Surrogate-model predictions

crystal; method; remark; result
Pm-3n Mo3Ge(100) on Fm-3m Co2FeAl(111); ML-predicted r2SCAN+rVV10; -; work per unit area to separate the interface into two free surfaces 4.7 J/m^2
Fm-3m TiN(100) on Pnma SrHfO3(101); ML-predicted r2SCAN+rVV10; this method failed a lab check: work of separation; work per unit area to separate the interface into two free surfaces 2.3 J/m^2
trigonal Ni₂In₃(101̄0)/cubic TbHg(110) interface; ML-predicted r2SCAN+rVV10; -; work per unit area to separate the interface into two free surfaces 2.4 J/m^2
hexagonal V₂GaC(0001)/orthorhombic BeSiN₂(010) interface; ML-predicted r2SCAN+rVV10; this method failed a lab check: work of separation; work per unit area to separate the interface into two free surfaces 3.4 J/m^2
rhombohedral Ti₂O₃(0001)/orthorhombic TlAgTe(001) interface; ML-predicted r2SCAN+rVV10; this method failed a lab check: work of separation; work per unit area to separate the interface into two free surfaces 1.5 J/m^2
cubic Fe₄N(110)/orthorhombic FeP₂(010) interface; ML-predicted r2SCAN+rVV10; this method failed a lab check: work of separation; work per unit area to separate the interface into two free surfaces 3.2 J/m^2
CuAu(101) on Sr-ended orthorhombic perovskite-type SrZrO₃(010); ML-predicted r2SCAN+rVV10; this method failed a lab check: a work of adhesion's change between two substrates; reversible work per unit area to separate the interface into two free surfaces 0.9 J/m^2
Au(001) on TiO2(001) (brookite structure); ML-predicted r2SCAN+rVV10; this method failed a lab check: a work of adhesion's change between two substrates; reversible work per unit area to separate the interface into two free surfaces 0.6 J/m^2
Mg(0001) on TiC(110) (rock salt structure); ML-predicted r2SCAN+rVV10; this method has passed no lab check, and failed one on pairs that react; reversible work per unit area to separate the interface into two free surfaces 2.9 J/m^2
cubic Mo(100)/tetragonal CuAu(101) interface; ML-predicted r2SCAN+rVV10; -; work per unit area to separate the interface into two free surfaces 3.4 J/m^2
P21/m Nb2Se3(10-1) on P21/m Ta2Se3(10-1); ML-predicted r2SCAN+rVV10; -; work per unit area to separate the interface into two free surfaces 0.7 J/m^2
orthorhombic K₂PtS₂(001)/hexagonal GaS(0001) interface; ML-predicted r2SCAN+rVV10; -; work per unit area to separate the interface into two free surfaces 0.2 J/m^2